Properties predicted by machine learning for known or invented materials:

Crystal  Theory  Remark  Schottky barrier height for electrons [eV]
P63/mmc Zr(0001) on Cmc21 Si2N2O(010), fit 3  ML-r2SCAN+rVV10 with HSE06 band edges  this method failed a lab check  3.30
I-42m Zr₃GeO₈(101) covered by Pm-3m YPt₃(100)  ML-r2SCAN+rVV10 with HSE06 band edges  this method failed a lab check  1.89
I-4 ZnGa₂S₄(100) covered by Cmcm ScSi(010)  ML-r2SCAN+rVV10 with HSE06 band edges  this method failed a lab check  1.16
F-43m BeTe(110) covered by R32 Ni₃Se₂(01-12)  ML-r2SCAN+rVV10 with HSE06 band edges  this method failed a lab check  1.62
R-3m SnSb₂Te₄(0001) covered by Fm-3m VH₂(111)  ML-r2SCAN+rVV10 with HSE06 band edges  this method failed a lab check  -0.20
Fm-3m MnO(100) covered by P-3m1 Ag₂F(10-10)  ML-r2SCAN+rVV10 with HSE06 band edges  this method failed a lab check  1.98
Pnma YF₃(010) covered by I4/m Hf₅Te₄(100)  ML-r2SCAN+rVV10 with HSE06 band edges  this method failed a lab check  2.53
Cmce Bi₂TeO₆(010) covered by I4/mcm Mo₂B(001)  ML-r2SCAN+rVV10 with HSE06 band edges  this method failed a lab check  0.23